Rough figures, taken from calculations and perturbed at random

- sapphire (Al2O3), nearest-neighbour configuration of a single N atom replacing O and the Zr_Al substitutional defect: approximate HSE06 pair binding energy (N_O(-1) + Zr_Al(0) → N_O–Zr_Al(-1)) 0.23 eV
- wurtzite GaN, substitutional In on the Ga site directly beside substitutional Li on the Ga site: approximate HSE06 pair binding energy (In_Ga(0) + Li_Ga(0) → In_Ga–Li_Ga(0)) 0.02 eV
- polar orthorhombic HfO2, Mg occupying one Hf site paired with Sc substituting for Hf at nearest-neighbour distance: approximate HSE06 (remark: the host may rearrange around Mg_Hf(0)) pair binding energy at total charge -1 0.74 eV
- cubic In2O3, N_O substitution paired with interstitial F: approximate HSE06 (remark: N_O–F_i(+1) can rearrange into a lower defect; the host may rearrange around N_O–F_i(+1); N_O–F_i can rearrange into a lower defect; F_i can rearrange into a lower defect) stabilization energy of the pair in N_O(+2) + F_i(-1) → N_O–F_i(+1) 1.42 eV
- cubic GaP, S at a site normally held by P with S occupying one P site as its nearest neighbour: approximate HSE06 complex binding energy, S_P(+1) + S_P(+1) → S_P–S_P(+2) -0.32 eV
- zinc-blende GaAs, substitutional S on the As sublattice beside Be substituting for Ga: approximate HSE06 neutral-state association energy 1.4 eV
- wurtzite AlN, Hf substituting for Al and Si substituting for Al on neighbouring sites: approximate HSE06 binding energy (positive if they attract) (Hf_Al(-1) + Si_Al(+1) → Hf_Al–Si_Al(0)) 1.12 eV
- CaF2 in Fm-3m, O substituting for F next to the F vacancy: approximate HSE06 (remark: the host may rearrange around O_F–v_F(+2); the host may rearrange around O_F(+1)) energy released by the reaction O_F(+1) + v_F(+1) → O_F–v_F(+2) -0.17 eV
- β-Ga2O3 in C2/m, Al_Ga-Li_i pair: approximate HSE06 binding energy (positive if they attract) (between neutral defects) 0.48 eV
- rutile SnO2 in P42/mnm, nearest-neighbour configuration of a single O vacancy and In occupying one Sn site: approximate HSE06 equilibrium binding energy at the valence band's top 0.73 eV
- beta-Si3N4 in P63/m, C on N's site next to a vacancy of N: approximate HSE06 stabilization energy of the pair in C_N(-1) + v_N(0) → C_N–v_N(-1) 0.75 eV
- bulk 2H-WSe2, substitutional O on the Se site and Cl substituting for Se on neighbouring sites: approximate HSE06 neutral complex dissociation energy 0.22 eV